Compound	Symmetry	Theory	Real relative permittivity (n² − k²) at 633 nm
LaRhGaHg2	I-4m2	ML-r2SCAN	-1.9
MgScNbMoO	I-4m2	ML-r2SCAN	2.2
Sn2Au3Sb	Cmmm	ML-r2SCAN	-26.4
CaPt3Cu2	P6/mmm	ML-r2SCAN	-7.7
C1b MnAuSb	-	ML-r2SCAN	9.2
Y2Ga4Co3	Cmce	ML-r2SCAN	-1.1
LaZn2Ga	P6_3/mmc	ML-r2SCAN	-3.5
Sc2Mg2Ir4B	I4/mmm	ML-r2SCAN	2.5
Cu3Ga2Ag3	Pmmm	ML-r2SCAN	-15.8
Ti3MoN4	P6_3/mmc	ML-r2SCAN	-11.8
BaLaAgGe3	Fmmm	ML-r2SCAN	8.1
HfZr3Se6	C2/m	ML-r2SCAN	0.4
Ca2Sc3Zn9Si10Pd7	R3m	ML-r2SCAN	6.6
Ir2Zn3	Immm	ML-r2SCAN	-2.2
WMo2Ni5	Fmm2	ML-r2SCAN	5.4
TbCaAu2Zn2	P-3m1	ML-r2SCAN	-9.4